| formula | space group | functional | result |
|---|---|---|---|
| SmHO | P21, monoclinic | ML-r²SCAN | ion-clamped dielectric constant (r²SCAN) 4.72 |
| LiUF4 | C2/c | ML-PBEsol+U | electronic dielectric constant 2.87 |
| LaAu3O6 | P63/mmc | ML-HSE06, on the structure from r2SCAN | ion-clamped dielectric constant from the HSE06 hybrid functional 4.94 |
| SrCa4As8 | C2/m, monoclinic | ML-r²SCAN | electronic dielectric constant 10.0 |
| Ca2Be2Cd2S3O3 | P21, monoclinic | ML-r²SCAN | electronic dielectric constant 4.53 |
| Sr3GeO4 | Pa-3, cubic | ML-r²SCAN | ion-clamped dielectric constant (r²SCAN) 3.80 |
| Ba2Ga2SiSnH2 | P-1, triclinic | ML-HSE06 | electronic dielectric constant 12.8 |
| TlBa16Cu15O24 | Cm, monoclinic | ML-HSE06 | electronic dielectric constant 3.85 |